Learned estimates of DFT results (not calculations):

Calculations on Al7CoC7F44 (space group P21/c, no. 14) with ML-r2SCAN+U+rVV10 yield a lead of parallel spins over the best other order of 1 meV per magnetic atom.
With ML-DFT-r2SCAN, we obtain for Cs3Mg3Ta2Mn3Si6As2 (space group P42/mmc, no. 131) a lead of parallel spins over the best other order of -129 meV per magnetic atom.